Al4ScZr3 (space group P4/mmm), neutral Al vacancy, under aluminum-rich conditions
functional: ML-r²SCAN
defect formation energy: 1.93 eV

Ti34N41 (space group Amm2), neutral N vacancy, under nitrogen-rich conditions
functional: ML-r²SCAN
defect formation energy: 0.99 eV

Ir2UO10P2 (space group P-1), neutral U vacancy, under uranium-rich conditions
functional: ML-r²SCAN
defect formation energy: 11.33 eV

KTh2V3O12 (space group C2/c), neutral O vacancy, under oxygen-rich conditions
functional: ML-GGA-PBEsol
defect formation energy: 4.68 eV

SiSe2 (space group I-42d), neutral Si vacancy, under silicon-rich conditions
functional: ML-r2SCAN+rVV10
defect formation energy: 3.57 eV

HgMgTe2 (space group P-4m2), neutral Hg vacancy, Hg-rich
functional: ML-r2SCAN+rVV10
defect formation energy: 2.04 eV

HfNiBi (space group Pnma), neutral Ni vacancy, Ni-rich
functional: ML-r²SCAN
defect formation energy: 0.51 eV

CsInBr4 (space group P21/c), neutral In vacancy, In-rich
functional: ML-r2SCAN+rVV10
defect formation energy: 4.92 eV

PrKSiS4 (space group P21), neutral S vacancy, under sulfur-rich conditions
functional: ML-r²SCAN
defect formation energy: 2.81 eV

RaO (space group F-43m), neutral O vacancy, under oxygen-rich conditions
functional: ML-r2SCAN+U
defect formation energy: 5.39 eV

CuTi3N2 (space group P63/mmc), neutral Ti vacancy, under titanium-rich conditions
functional: ML-r²SCAN
defect formation energy: 2.80 eV

GeSe3S (space group P63), neutral Ge vacancy, Ge-rich
functional: ML-r2SCAN+rVV10
defect formation energy: 1.82 eV

Al (space group Fm-3m), neutral Al vacancy, Al-rich
functional: ML-r²SCAN
defect formation energy: 0.77 eV

Mg3ScSiO3F7 (space group Cmcm), neutral Si vacancy, under silicon-rich conditions
functional: ML-r²SCAN
defect formation energy: 14.59 eV

Sn2BAs (space group I-42d), neutral As vacancy, under arsenic-rich conditions
functional: ML-r²SCAN
defect formation energy: 2.44 eV

NiCaGe (space group Pnma), neutral Ni vacancy, under nickel-rich conditions
functional: ML-r²SCAN
defect formation energy: 1.05 eV

Ca2BaSi3O9 (space group P-1), neutral O vacancy, under oxygen-rich conditions
functional: ML-r²SCAN
defect formation energy: 5.68 eV

Ir2GeS3 (space group Pnma), neutral Ge vacancy, Ge-rich
functional: ML-r2SCAN+rVV10
defect formation energy: 3.22 eV

La3BaSbSi3O13 (space group P21), neutral O vacancy, under oxygen-rich conditions
functional: ML-r²SCAN
defect formation energy: 4.79 eV

TlHgScDy (space group F-43m), neutral Hg vacancy, under mercury-rich conditions
functional: ML-r²SCAN
defect formation energy: 1.31 eV

Ce7FeN8 (space group P2/m), neutral N vacancy, under nitrogen-rich conditions
functional: ML-r²SCAN
defect formation energy: 2.45 eV

C22H24Nb4NiO8 (space group P-1), neutral C vacancy, under carbon-rich conditions
functional: ML-r2SCAN+rVV10
defect formation energy: 0.21 eV

SnTi2O6 (space group C2/m), neutral Ti vacancy, Ti-rich
functional: ML-r²SCAN
defect formation energy: 14.51 eV

Tm2Ge2O7 (space group C2/m), neutral O vacancy, under oxygen-rich conditions
functional: ML-HSE
defect formation energy: 3.50 eV

TiNa2TeO6 (space group R3), neutral O vacancy, under oxygen-rich conditions
functional: ML-r²SCAN
defect formation energy: 2.68 eV

CrTi4SiSe6S5 (space group Cmc21), neutral Cr vacancy, under chromium-rich conditions
functional: ML-r2SCAN+rVV10
defect formation energy: 2.93 eV

K2TeO4 (space group Fddd), neutral O vacancy, under oxygen-rich conditions
functional: ML-HSE
defect formation energy: 1.60 eV

Sc4Mg3N6 (space group R-3m), neutral N vacancy, under nitrogen-rich conditions
functional: ML-r²SCAN
defect formation energy: 3.14 eV

RuZr6Se2 (space group P-62m), neutral Se vacancy, under selenium-rich conditions
functional: ML-r2SCAN+rVV10
defect formation energy: 4.27 eV

MgGe4 (space group Pnma), neutral Ge vacancy, under germanium-rich conditions
functional: ML-r²SCAN
defect formation energy: 1.35 eV

Ti4In2N3 (space group R-3m), neutral In vacancy, under indium-rich conditions
functional: ML-r²SCAN
defect formation energy: 1.19 eV

InAgSe2 (space group I-42d), neutral Se vacancy, under selenium-rich conditions
functional: ML-r²SCAN
defect formation energy: 2.15 eV